Machine-learning estimates, not calculations

Compound  Functional  Remark  Interface separation energy [J/m²]
hexagonal Cd (10-10)/orthorhombic PdGe (111) interface  ML-estimated r2SCAN+rVV10  -  2
I4/mmm In(101) on Cmcm YSi(001)  ML-estimated r2SCAN+rVV10  -  1.4
cubic Cu3NbS4 (110)/cubic CsPbCl3 (110) interface  ML-estimated r2SCAN+rVV10  -  0.7
tetragonal NbP (101)/orthorhombic CaTi2O4 (001) interface  ML-estimated r2SCAN+rVV10  -  2.1
rhombohedral LiPb (01-12)/trigonal SiO2 (01-11) interface  ML-estimated r2SCAN+rVV10  this method failed a lab check: work of separation  1.5
Pm-3m RbGeI3(110) on Pm-3m K3OI(110)  ML-estimated r2SCAN+rVV10  -  0.2
rhombohedral Y2C (0001)/hexagonal ZnO (0001)B interface  ML-estimated r2SCAN+rVV10  this method failed a lab check: work of separation  3.4
enargite-type Cu3PSe4 (110)/hexagonal K3Bi (0001) interface  ML-estimated r2SCAN+rVV10  -  0.8
bcc Na (110)/orthorhombic BaPbO3 (121) interface  ML-estimated r2SCAN+rVV10  this method failed a lab check: work of separation  2.1
Im-3m W(110) on P-3m1 PtTe2(0001)  ML-estimated r2SCAN+rVV10  -  2.1
B2 HoRh (110)/orthorhombic TiSi (210) interface  ML-estimated r2SCAN+rVV10  -  2.8
cubic TiRu (100)/hexagonal AuSn (10-10) interface  ML-estimated r2SCAN+rVV10  -  3.1